Estimated by a model fitted to DFT

compound, space group, system, theory, remark, result
MgO, Fm-3m, Hf_Mg-K_i complex, ML-HSE06, shallow levels aren't counted, energy of the +2/+1 transition above the valence band top 5.19 eV
wurtzite ZnO, P63mc, Li on Zn's site next to Se on O's site, estimated HSE06, -, "binding energy, neutral complex from neutral partners 1.23 eV"
wurtzite GaN, -, nearest-neighbour configuration of Cu at an interstitial site and Nb on the Ga sublattice, estimated HSE06, shallow levels aren't counted, (+1/0) level measured from the valence band maximum 2.93 eV
SiC, P63mc, "Mn_int in charge state +1, 4H", ML-predicted r2SCAN, -, long-range migration barrier 2.86 eV